Estimates, from a fitted model

Table. ML-estimated thermal conductivity [W/(cm K)].
Ag3SnSb7, 0.077
Cs2RbPb2F7, 0.0058
Rb2HfTeO6, 0.054
Dy3FeB4O12, 0.042
YPSe2O, 0.021
KSm(WO4)2, 0.026
Ag2GeSi3O9, 0.018
SrSn0.98Sb0.02O3, 0.043
Sr3Be2Pb3O11, 0.018
GdSn2Ir2, 0.16
Mg4ErBi12, 0.076
Al1.99BeCr0.01O4, 0.31
Ba3Si2Se6, 0.010
Fe1.9Mg0.1SiO4, 0.030
Fe2Si2O7, 0.075
As0.4P0.6, 0.12
Al2PbS4, 0.013
NbPbSe2, 0.063
Li0.73Ag0.27GaSe2, 0.015
Ni0.9Pb0.1, 0.36
SMo2, 0.12
CuSbSCl2, 0.010
LaLiBi2, 0.16
NdSc0.225Tm0.675Sb, 0.062